At the ML-r2SCAN meta-GGA level, Pd3AuIn (Cmcm) shows a lowest-energy plasmon of 16.5 eV. According to ML-r2SCAN meta-GGA, Ru2Pt6WAu3 (I4/m) has a lowest-energy plasmon of 22.5 eV.